{"formula": "TiGe2O6", "sg": "C2/c", "case": "Al on Ge's site, in the growth that favours it most", "xc": "ML-r2SCAN with HSE06 band edges", "remark": "further charges may be stable", "defect formation energy of the -1 charge state for E_F at the valence band edge [eV]": 3.26}
{"formula": "Sc2Si2O7", "sg": "C2/m", "case": "I at the O position, in the growth that favours it most", "xc": "ML-r2SCAN with HSE06 band edges", "remark": "further charges may be stable", "defect formation energy of the -1 charge state for E_F at the valence band edge [eV]": 9.56}
{"formula": "CdInPSe", "sg": "R3m", "case": "interstitial H atom, in the growth that favours it most", "xc": "ML-r2SCAN+rVV10 with HSE06 band edges", "remark": "further charges may be stable", "defect formation energy of the -1 charge state for E_F at the valence band edge [eV]": 3.40}
{"formula": "RbMgF3", "sg": "Pm-3m", "case": "S at the F position, in the growth that favours it most", "xc": "ML-r2SCAN with HSE06 band edges", "remark": "further charges may be stable", "defect formation energy of the -1 charge state for E_F at the valence band edge [eV]": 8.59}
{"formula": "Ca10ZrTi4Mo2N16", "sg": "C2", "case": "N on Ca's site, in the growth that favours it most", "xc": "ML-r2SCAN with HSE06 band edges", "remark": "further charges may be stable", "defect formation energy of the -1 charge state for E_F at the valence band edge [eV]": 4.63}
{"formula": "kesterite Ag2FeSnS4", "case": "interstitial H atom, in the growth that favours it most", "xc": "ML-r2SCAN with HSE06 band edges", "remark": "further charges may be stable", "defect formation energy of the -1 charge state for E_F at the valence band edge [eV]": 2.89}
{"formula": "SbAs3Se6", "sg": "P21/m", "case": "C at the As position, in the growth that favours it most", "xc": "ML-r2SCAN+rVV10 with HSE06 band edges", "remark": "further charges may be stable", "defect formation energy of the -1 charge state for E_F at the valence band edge [eV]": 2.64}
{"formula": "delta-SrSiO3", "case": "native Si interstitial, in the growth that favours it most", "xc": "ML-r2SCAN with HSE06 band edges", "remark": "further charges may be stable", "defect formation energy of the -1 charge state for E_F at the valence band edge [eV]": 9.37}
{"formula": "NaLaS2", "sg": "R-3m", "case": "Co at the La position, in the growth that favours it most", "xc": "ML-r2SCAN+rVV10 with HSE06 band edges", "remark": "further charges may be stable", "defect formation energy of the -1 charge state for E_F at the valence band edge [eV]": 3.17}
{"formula": "Cu6Zr4Se9", "sg": "P1", "case": "antisite Zr on the Se sublattice, in the growth that favours it most", "xc": "ML-r2SCAN with HSE06 band edges", "remark": "further charges may be stable", "defect formation energy of the -1 charge state for E_F at the valence band edge [eV]": 4.48}
{"formula": "BiCuW2O8", "sg": "P-1", "case": "Ag at the Bi position, in the growth that favours it most", "xc": "ML-r2SCAN with HSE06 band edges", "remark": "further charges may be stable", "defect formation energy of the -1 charge state for E_F at the valence band edge [eV]": 1.54}
{"formula": "HoSbO4", "sg": "I41/amd", "case": "native Ho interstitial, in the growth that favours it most", "xc": "ML-r2SCAN with HSE06 band edges", "remark": "further charges may be stable", "defect formation energy of the -1 charge state for E_F at the valence band edge [eV]": 9.05}
{"formula": "KTlGeSe3", "sg": "C2/m", "case": "Ge vacancy defect, in the growth that favours it most", "xc": "ML-r2SCAN+rVV10 with HSE06 band edges", "remark": "further charges may be stable", "defect formation energy of the -1 charge state for E_F at the valence band edge [eV]": 2.44}
{"formula": "Ag3PSe4", "sg": "Pmn21", "case": "Mg at the Ag position, in the growth that favours it most", "xc": "ML-r2SCAN with HSE06 band edges", "remark": "further charges may be stable", "defect formation energy of the -1 charge state for E_F at the valence band edge [eV]": 2.87}
{"formula": "Ba2Ti3Se8", "sg": "P4332", "case": "interstitial Se, in the growth that favours it most", "xc": "ML-r2SCAN with HSE06 band edges", "remark": "further charges may be stable", "defect formation energy of the -1 charge state for E_F at the valence band edge [eV]": 2.13}
{"formula": "Cu2SiS3", "sg": "Cmc21", "case": "Al at the Si position, in the growth that favours it most", "xc": "ML-r2SCAN with HSE06 band edges", "remark": "further charges may be stable", "defect formation energy of the -1 charge state for E_F at the valence band edge [eV]": 1.18}
{"formula": "BaTaF7", "sg": "Pa-3", "case": "Au at the Ta position, in the growth that favours it most", "xc": "ML-r2SCAN with HSE06 band edges", "remark": "further charges may be stable", "defect formation energy of the -1 charge state for E_F at the valence band edge [eV]": 5.69}
{"formula": "InSnSbO6", "sg": "P-31c", "case": "B on O's site, in the growth that favours it most", "xc": "ML-r2SCAN with HSE06 band edges", "remark": "further charges may be stable", "defect formation energy of the -1 charge state for E_F at the valence band edge [eV]": 8.10}
{"formula": "AlNbO4", "sg": "C2/m", "case": "Ti at the Nb position, in the growth that favours it most", "xc": "ML-r2SCAN with HSE06 band edges", "remark": "further charges may be stable", "defect formation energy of the -1 charge state for E_F at the valence band edge [eV]": 2.60}
{"formula": "Ga2TeSe2", "sg": "I41md", "case": "N at the Te position, in the growth that favours it most", "xc": "ML-r2SCAN+rVV10 with HSE06 band edges", "remark": "further charges may be stable", "defect formation energy of the -1 charge state for E_F at the valence band edge [eV]": 4.19}
{"formula": "SeO2", "sg": "P212121", "case": "interstitial H atom, in the growth that favours it most", "xc": "ML-r2SCAN with HSE06 band edges", "remark": "further charges may be stable", "defect formation energy of the -1 charge state for E_F at the valence band edge [eV]": 4.24}
{"formula": "W2OS3", "sg": "P-6m2", "case": "O vacancy, in the growth that favours it most", "xc": "ML-r2SCAN+rVV10 with HSE06 band edges", "remark": "further charges may be stable", "defect formation energy of the -1 charge state for E_F at the valence band edge [eV]": 2.73}
{"formula": "BaSiF6", "sg": "R-3m", "case": "S at the F position, in the growth that favours it most", "xc": "ML-r2SCAN with HSE06 band edges", "remark": "further charges may be stable", "defect formation energy of the -1 charge state for E_F at the valence band edge [eV]": 8.08}
{"formula": "BaCu2Se2", "sg": "Pnma", "case": "Na on Ba's site, in the growth that favours it most", "xc": "ML-r2SCAN with HSE06 band edges", "remark": "further charges may be stable", "defect formation energy of the -1 charge state for E_F at the valence band edge [eV]": 0.40}